Machine-learning estimates, not calculations

{"formula": "3C-SiC", "sg": "No. 216", "case": "phosphorus diffusing interstitially, charge state +5", "xc": "ML-r2SCAN", "migration barrier [eV]": 3.95}